Estimates for ideal, clean interfaces

Formula; Theory; Remark; Separation work [J/m^2]
P4/mmm MnIr(110) on Fm-3m Pd(110); ML-r2SCAN+rVV10; -; 4.5
Fm-3m Ag(110) on R-3 MgTiO3(10-14); ML-r2SCAN+rVV10; this method failed a lab check: work of separation; 0.76
trigonal IrGe4 (0001) grown on cubic PtSn2 (111); ML-r2SCAN+rVV10; -; 1.62
orthorhombic hafnium monosilicide (110) grown on cubic cobalt aluminide (110); ML-r2SCAN+rVV10; -; 3.14
L21 Co2FeAl (110) grown on monoclinic Pd7Se2 (001); ML-r2SCAN+rVV10; -; 3.1
tetragonal tellurium dioxide (100) grown on orthorhombic Cs2P3 (100); ML-r2SCAN+rVV10; -; 0.52
cubic beryllium sulfide (110) grown on cubic osmium monosilicide (110); ML-r2SCAN+rVV10; -; 1.56
fcc nickel (111) grown on tetragonal SrGa4 (112); ML-r2SCAN+rVV10; -; 2.84
tetragonal Sr2Nb5O9 (001) grown on tetragonal V8N (100); ML-r2SCAN+rVV10; -; 2.7
orthorhombic thallium(III) fluoride (101) grown on tetragonal copper aluminum diselenide (101); ML-r2SCAN+rVV10; -; 1.37
cubic ScPd3 (100) grown on tetragonal Sr2ZnN2 (001); ML-r2SCAN+rVV10; this method failed a lab check: work of separation; 2.23
hexagonal manganese antimonide (10-10) grown on rhombohedral RbSmO2 (10-11); ML-r2SCAN+rVV10; this method failed a lab check: work of separation; 0.72
P6/mmm ZrB2(0001) on Cmcm BaPd(010); ML-r2SCAN+rVV10; -; 1.9
fcc palladium (100) grown on orthorhombic V6Si5 (110); ML-r2SCAN+rVV10; -; 4.66
C15 YNi2 (100) grown on tetragonal Nb4O5 (100); ML-r2SCAN+rVV10; -; 3.34
P-3m1 MgBe2N2(0001) on Pbca HfO2(010); ML-r2SCAN+rVV10; -; 1.48
Fm-3m NiSi2(111) on Pm-3m TmIn3(111); ML-r2SCAN+rVV10; -; 1.95
tetragonal MnIr (101) grown on cubic Cu3Au (111); ML-r2SCAN+rVV10; -; 3.63
Pm-3n V3Si(110) on P-421m BaS3(001); ML-r2SCAN+rVV10; this method failed a lab check: work of separation; 3.71
I41/a BaWO4(112) on I4/mmm BaO2(001); ML-r2SCAN+rVV10; -; 0.53
orthorhombic Ag2BaSnS4 (001) grown on ferroelectric orthorhombic hafnium oxide (100); ML-r2SCAN+rVV10; -; 0.74
β-Ta2N (10-10) grown on hexagonal magnesium (0001); ML-r2SCAN+rVV10; -; 2.47
Fd-3m Pd13Te3(100) on Pm-3m LaCd(100); ML-r2SCAN+rVV10; -; 3.76
fcc copper (100) grown on monoclinic Cu2SiS3 (010); ML-r2SCAN+rVV10; this method failed a lab check: work of separation; 1.55